Machine-learning estimates, not calculations

| Formula | Space group | Case | Theory | Remark | Result |
|---|---|---|---|---|---|
| monoclinic HfO2 | - | P on O's site next to Ta on Hf's site | ML-predicted HSE06 | shallow levels aren't counted | E(0/-1) − E_VBM 4.82 eV |
| hexagonal La2O3 | P-3m1 | Sr_La-Ta_La pair | ML-predicted HSE06 | shallow levels aren't counted | +1/0 ionization level above the VBM 4.48 eV |